Note: every value here is a machine-learned estimate of the named method's result; none was calculated or measured. Some random noise has been added.

Estimated neutral-state binding energy for the Se-on-C substitution adjacent to the Pt interstitial in 3C-SiC (ML-HSE06): about 0.87 eV.
The dopant segregation energy (best interface site relative to the semiconductor interior, negative if the interface is preferred) that ML-r2SCAN assigns to the Ga_Si substitutional defect at the interface between CoSi2 and SiGe(110) (remark: an idealized interface) is 0.0 eV.
System: Sn occupying one Ge site as a nearest neighbour of the B interstitial in SiGe (remark: all defects neutral); functional: ML-HSE06; binding energy: 0.37 eV.
In the case of the nearest-neighbour pair of one C atom in place of a host As atom and interstitial O in AlAs, the neutral-pair binding energy from ML-HSE06 is 0.91 eV.
